Values estimated by a neural network

Calculations on Au2Bi on InGaP2(110) with ML-r2SCAN with HSE06 band edges (remark: this method failed a lab check) yield a barrier height Φ_Bn of 1.04 eV.
Calculations on Ba2Si2Mo5W2 [P-42m, #111] with ML-r2SCAN yield a bulk resistivity at room temperature of 59 μΩ cm.